Machine-learning estimates, not calculations

TaN(10-10) [P-62m] on hexagonal Ru2B3(10-11) by ML-predicted r²SCAN+rVV10 → separation work 4.22 J/m²
hexagonal Sc5Ge3(0001) on MAX-phase Ti2GaN(0001) by ML-predicted r²SCAN+rVV10 → separation work 3.6 J/m²
cubic Nb3Pt(110) on cubic Laves phase NdMg2(110) by ML-predicted r²SCAN+rVV10 → separation work 3.32 J/m²
hexagonal Ti(0001) on cubic CdTe(110) by ML-predicted r²SCAN+rVV10 (remark: this method failed a lab check: work of separation) → separation work 2 J/m²
P63/mcm Mn5Ge3(10-10) on P-421m BaS3(001) by ML-predicted r²SCAN+rVV10 (remark: this method failed a lab check: work of separation) → separation work 1.47 J/m²
hexagonal TaS2(0001) on rhombohedral KYS2(10-14) by ML-predicted r²SCAN+rVV10 (remark: this method failed a lab check: work of separation) → separation work 0.47 J/m²
A15 W(100) on cubic ZrRh3(100) by ML-predicted r²SCAN+rVV10 → separation work 5.59 J/m²
rhombohedral Ti8C5(01-12) on half-Heusler LiAlSi(100) by ML-predicted r²SCAN+rVV10 (remark: this method failed a lab check: work of separation) → separation work 3.18 J/m²
orthorhombic Ag2SO4(011) on monoclinic Gd3BiO3(100) by ML-predicted r²SCAN+rVV10 → separation work 1.78 J/m²
tetragonal SrGa4(112) on matlockite-type CaHBr(001) by ML-predicted r²SCAN+rVV10 (remark: this method failed a lab check: work of separation) → separation work 0.25 J/m²
hexagonal Pt2B(10-10) on cubic BaF2(110) by ML-predicted r²SCAN+rVV10 (remark: this method failed a lab check: work of separation) → separation work 0.4 J/m²
cubic Co2MnSi(110) on hexagonal YSi2(10-10) by ML-predicted r²SCAN+rVV10 → separation work 3 J/m²
rhombohedral TlBiTe2(10-14) on trirutile MgSb2O6(100) by ML-predicted r²SCAN+rVV10 → separation work 0.86 J/m²
cubic Ir(111) on TaN(11-20) [P-6m2] by ML-predicted r²SCAN+rVV10 → separation work 4.35 J/m²
Ti(0001) on VC(110) (rock salt structure) by ML-predicted r²SCAN+rVV10 (remark: this method has passed no lab check, and failed one on pairs that react) → ideal work of separation (W_sep) 5.91 J/m²
cubic FeCo(110) on rhombohedral LiPb(11-20) by ML-predicted r²SCAN+rVV10 → separation work 2.1 J/m²
Fm-3m LaTe(100) on Fd-3m Si(111) by ML-predicted r²SCAN+rVV10 (remark: this method failed a lab check: work of separation) → separation work 2.08 J/m²
cubic CuI(110) on trigonal SiO2(10-11) by ML-predicted r²SCAN+rVV10 → separation work 0.75 J/m²
C2/m Hf2Te(001) on I4/mcm Ba3SiO5(001) by ML-predicted r²SCAN+rVV10 (remark: this method failed a lab check: work of separation) → separation work 1.27 J/m²
cubic La(100) on orthorhombic AlGaN2(110) [wurtzite (10-10)] by ML-predicted r²SCAN+rVV10 (remark: this method failed a lab check: work of separation) → separation work 2.39 J/m²
hexagonal Co(0001) on rhombohedral Bi2Te2Se(0001) by ML-predicted r²SCAN+rVV10 (remark: this method failed a lab check: work of separation) → separation work 1.09 J/m²
TaN(11-20) [P-62m] on orthorhombic Rb2ZnCl4(001) by ML-predicted r²SCAN+rVV10 (remark: this method failed a lab check: work of separation) → separation work 0.3 J/m²
P42/mnm MoO2(001) on P41212 SiO2(001) by ML-predicted r²SCAN+rVV10 (remark: this method failed a lab check: work of separation) → separation work 3.44 J/m²
hexagonal Ta4AlC3(0001) on hexagonal Co(0001) by ML-predicted r²SCAN+rVV10 → separation work 4.96 J/m²